Approximate values from a learned model for known or invented materials

Rb2NaAlH6 in P1, #1
functional: ML-r²SCAN
estimated band gap E_g: 3.35 eV

Sr3Ca6TaNi3N8 in P-1, #2
functional: ML-r²SCAN
estimated band gap E_g: 0.00 eV

Zr5AlCrBi in P4/mmm, #123
functional: ML-r²SCAN
estimated band gap E_g: 0.00 eV

Ti5Pt2Sb in Fmmm, #69
functional: ML-r2SCAN+rVV10
estimated band gap E_g: 0.00 eV